# Surrogate-model predictions for materials that may not exist

When monoclinic Zr3Hf3O10Te2 (Pc) is calculated with ML-HSE06, the estimated lowest direct bandgap is 1.80 eV.
When hexagonal CrGe2WO8 (P-6m2) is calculated with ML-HSE06, the estimated lowest direct bandgap is 1.56 eV.
When RbBaBi2CrTc3O12 (R3) is calculated with ML-r2SCAN, the estimated lowest direct bandgap is 0.87 eV.
We ran ML-HSE06 on monoclinic InTl2Np3Li3S9 (P2_1/m) and found that its estimated lowest direct bandgap is 1.30 eV.
We ran ML-HSE06 on trigonal Rh2Ga4O9 (P-3c1) and found that its estimated lowest direct bandgap is 3.53 eV.
When InZnNiCl6 (Cc) is calculated with ML-HSE06, the estimated lowest direct bandgap is 2.77 eV.
We ran ML-r2SCAN on triclinic Zn2Ba2Cs3B2F17 (P-1) and found that its estimated lowest direct bandgap is 6.46 eV.
When triclinic V2Ti7P6O29 (P-1) is calculated with ML-r2SCAN+U, the estimated lowest direct bandgap is 0.62 eV.
When triclinic Al6Tl8HSi6O26F (P1) is calculated with ML-HSE06, the estimated lowest direct bandgap is 4.24 eV.
When Bi4S4Po3 (Amm2) is calculated with ML-GW (G0W0@r2SCAN), the estimated lowest direct bandgap is 0.74 eV.
When triclinic rubidium polyphosphate (RbPO3) (P-1) is calculated with ML-HSE06, the estimated lowest direct bandgap is 6.82 eV.
When RbScBaCl6 (C2) is calculated with ML-r2SCAN+rVV10, the estimated lowest direct bandgap is 4.52 eV.